Machine-learning estimates, not calculations

Formula, Symmetry, Case, Functional, Remark, Result
rutile SnO2, -, C_O-N_O complex, ML-HSE06, shallow levels aren't counted, transition level above valence band (+3/+1) 2.19 eV
silicon, -, substitutional P on the Si site directly beside an interstitial Mn atom, surrogate HSE06, shallow levels aren't counted, transition level above valence band (+2/+1) 0.54 eV
sapphire (Al2O3), -, Ga on Al's site next to Sn on Al's site, estimated HSE06, shallow levels aren't counted, thermodynamic charge transition level (+1/-1) from the valence band 5.77 eV
zinc-blende GaAs, F-43m, nearest-neighbor pair of substitutional O on the As sublattice and Nb on the Ga site, ML-predicted HSE06, shallow levels aren't counted, transition level above valence band (+1/-1) 0.97 eV
"Hf0.5Zr0.5O2 in hafnia's polar orthorhombic form, with Hf and Zr in alternate (001) planes", -, nearest-neighbour configuration of the Re_Hf substitutional defect and Zr on the O sublattice, ML-HSE06, shallow levels aren't counted, energy of the -3/-4 transition above the valence band top 5.42 eV
zinc-blende InP, -, complex of C in place of one In atom and a Hf_In substitution, ML-estimated HSE06, shallow levels aren't counted, ε(+2/0) − E_V 0.96 eV
C-type Y2O3, -, Nb at a site normally held by Y and N at an interstitial site side by side, estimated HSE06, shallow levels aren't counted, "+3/+2 level, VBM-referenced 1.77 eV"
wurtzite ZnO, -, single O vacancy and Ta occupying one Zn site side by side, estimated HSE06, shallow levels aren't counted, thermodynamic charge transition level (+5/+3) from the valence band 0.46 eV
hexagonal GaN, -, Sn-on-Ga substitution and K substituting for Ga on neighbouring sites, ML-estimated HSE06, shallow levels aren't counted, E(+1/0) − E_VBM 0.77 eV
beta-Ga2O3, -, Cd on the Ga sublattice and a single H interstitial on neighbouring sites, ML-estimated HSE06, shallow levels aren't counted, transition level above valence band (+1/0) 0.57 eV
zinc-blende AlAs, F-43m, complex of sodium substituting for aluminum and scandium substituting for aluminum, estimated HSE06, shallow levels aren't counted, thermodynamic charge transition level (0/-1) from the valence band 0.5 eV
hexagonal BN, -, La_B-O_N pair, ML-estimated HSE06, shallow levels aren't counted, E(+1/0) − E_VBM 3.66 eV
monoclinic HfO2, -, As_Hf-F_i complex, estimated HSE06, shallow levels aren't counted, E(-2/-4) − E_VBM 5.05 eV
beta-Si3N4, -, Ta on Si's site next to interstitial O, surrogate HSE06, shallow levels aren't counted, -1/-2 level relative to the VBM 5.18 eV
quartz-type GeO2, -, single Ga atom replacing Ge in the first coordination shell of a single In atom replacing Ge, estimated HSE06, shallow levels aren't counted, thermodynamic 0/-1 level above the valence band 1.43 eV
bulk 2H-MoS2, -, single Hf atom replacing Mo immediately neighbouring Co at an interstitial site, ML-predicted HSE06, shallow levels aren't counted, ε(0/-1) − E_V 0.2 eV
bixbyite In2O3, -, S on O's site next to Si on In's site, estimated HSE06, shallow levels aren't counted, ε(+7/+5) − E_V 0.43 eV
4H-SiC, P63mc, nearest-neighbour configuration of a single Mg atom replacing Si and one Sb atom in place of a host Si atom, estimated HSE06, shallow levels aren't counted, transition level for 0/-1 relative to the VBM 0.79 eV
rhombohedral LaAlO3, R-3c, "W_Al substitution paired with an extra, interstitial H atom", surrogate HSE06, shallow levels aren't counted, "0/-1 level, VBM-referenced 4.7 eV"
bixbyite Sc2O3, -, In on Sc's site next to La on Sc's site, ML-estimated HSE06, shallow levels aren't counted, ε(0/-2) above the valence band maximum 5.38 eV
wurtzite AlN, -, complex of P at a N site and Zn substituting for Al, ML-predicted HSE06, shallow levels aren't counted, transition level above valence band (+4/+3) 0.43 eV
diamond (C), -, V_C vacancy paired with a Li_i interstitial, ML-HSE06, shallow levels aren't counted, thermodynamic 0/-1 level above the valence band 2.59 eV
"hafnon, HfSiO4", -, sodium at a hafnium site paired with phosphorus in place of one oxygen atom, ML-HSE06, shallow levels aren't counted, position of the -3/-4 level above the VBM 4.48 eV
cuprite Cu2O, -, nearest-neighbor pair of a copper vacancy and nitrogen substituting for oxygen, ML-HSE06, shallow levels aren't counted, thermodynamic charge transition level (+1/0) from the valence band 0.59 eV
fluorite CaF2, -, single H interstitial adjacent to Cl substituting for F, surrogate HSE06, shallow levels aren't counted, +2/+1 charge-state transition energy above the VBM 0.86 eV
zinc-blende ZnSe, -, missing Zn atom next to a C atom at an interstitial site, estimated HSE06, shallow levels aren't counted, energy of the 0/-1 transition above the valence band top 1.51 eV
"zircon, ZrSiO4", -, complex of F replacing an O atom and W at a Si site, surrogate HSE06, shallow levels aren't counted, -1/-2 level relative to the VBM 6 eV
monoclinic ZrO2, -, P-on-O substitution and the Sc-on-Zr substitution side by side, estimated HSE06, shallow levels aren't counted, (+1/-2) level measured from the valence band maximum 2.83 eV
MgO, Fm-3m, extra H atom between lattice sites adjacent to substitutional Ag on the Mg site, surrogate HSE06, shallow levels aren't counted, ε(0/-2) above the valence band maximum 5.43 eV
zinc-blende SiGe, -, "As on Ge's site next to Cd on Ge's site, an ordered alloy", ML-predicted HSE06, shallow levels aren't counted, energy of the 0/-1 transition above the valence band top 0.24 eV
ceria (CeO2), Fm-3m, C_O-W_Ce complex, surrogate HSE06, shallow levels aren't counted, ε(+2/+1) referenced to the valence band edge 2.28 eV
2H-WS2, -, Al replacing a W atom next to C at a S site, surrogate HSE06, shallow levels aren't counted, ε(-2/-3) referenced to the valence band edge 1.03 eV